Estimated by a model fitted to DFT

| compound | space group | system | theory | result |
|---|---|---|---|---|
| rutile GeO2 | - | Fe interstitial [+1] | ML-estimated r2SCAN | energy barrier for diffusion (excluding formation) 0.34 eV |
| SiC | F-43m | interstitially diffusing Ta with charge +3, 3C | ML-predicted HSE06 | diffusion barrier 2.1 eV |
| CaF2 | Fm-3m | As migration by the interstitial mechanism, fluorite-type, charge -1 | ML-r2SCAN | activation energy for migration 0.73 eV |
| TiO2 | P42/mnm | Mo migration by the vacancy mechanism, rutile, on Ti's site, paired with a vacancy of Ti, charge -2 | ML-r2SCAN | kinetic barrier to long-range diffusion 2.3 eV |
| Al2O3 | C2/m | vacancy-mediated I diffusion, θ-phase, on O's site, paired with a vacancy of O, charge +3 | ML-predicted r2SCAN | rate-limiting migration barrier 2.7 eV |